Estimates, from a fitted model

# ML-estimated transverse sound velocity [km/sec]; ML-estimated highest optical mode frequency [cm⁻¹]; ML-estimated characteristic Debye temperature [K]; ML-estimated melting point [K]
CuSi2 = 3.54 430 475 1058
Cu2.94Ag0.06AsSe4 = 2.08 241 247 866
YBa = 1.62 111 149 1173
Hf3TaNi8 = 2.60 272 331 1826
H2HfO6S = 2.64 2759 382 1089
Pt0.02Be0.98 = 7.2 811 1136 1727
Mg2Si0.49Ge0.5Sn0.0075Bi0.0025 = 4.23 285 510 1323
K8Zn16.41Cu1.59Sb28 = 1.93 211 205 823
Al2As4Ba2Ca = 2.56 367 270 1691
Co0.95Fe0.05 (space group Fm-3m) = 3.06 283 453 1666
Ni2P2TiZn = 3.46 408 432 1399
B3S = 6.9 1147 938 1997
CrZnO4 = 3.02 950 435 1098
Sr0.85Y0.15 = 1.51 121 145 948
BrC = 1.41 1342 168 574
LuNi0.7Rh0.3Sb = 2.47 202 288 1742